# Approximate values from a learned model (not simulated directly)

With ML-r²SCAN+rVV10, we obtain for the (111) surface of AlPd3 (space group Pm-3m) an E_vac − EF of 4.89 eV. Calculations on C7H7NO3S (space group P-1) with ML-r²SCAN+rVV10 yield a mh* of 7.1 m_e. With ML-r²SCAN with HSE06's shift, we obtain for melt-quenched amorphous Ge8In16S3Te73 (remark: a learned potential made the glass; this method failed a lab check) a predicted Tauc gap of 0.67 eV. With ML-r2SCAN, we obtain for Hf2NiPt9 (space group No. 123) an E_f of -0.78 eV/atom. With ML-r²SCAN+rVV10 on a learned potential's paths, we obtain for Ac migration by the interstitial mechanism in Ac2Te2Se (space group R-3m) (charge: 3, path: the easiest) a migration energy of 1.47 eV. With ML-r²SCAN+rVV10, we obtain for AgNiPt2 (space group No. 139) a bulk modulus B of 207 GPa. With ML-HSE06, we obtain for PtTi3O8 (space group No. 47) a predicted energy gap of 2.14 eV. With ML-r²SCAN+rVV10, we obtain for a film of Ta (110) on sinoite-type Si2N2O (010) (remark: this method failed a lab check) a work of separation of 3.12 J m⁻². With ML-HSE06 + SOC, we obtain for a Ga0.1875Al0.8125As/In0.25Ga0.75As0.1875P0.8125 heterostructure, coherently strained to (001)-oriented GaP0.9375Sb0.0625 (remark: this method failed a lab check) a conduction-band edge of the second layer above that of the first layer of 0.31 eV. Calculations on Zr2Al3Fe2Si5O2(111) (space group No. 227) with ML-RPBE yield a RPBE Ead(CO) of -1.32 eV. Calculations on InY3N4(201) (space group No. 65) with ML-r2SCAN yield an ionization energy of 3.59 eV. With ML-r2SCAN, we obtain for Ca2NbN3 (space group No. 64) a CBM effective mass of 0.73 m_e.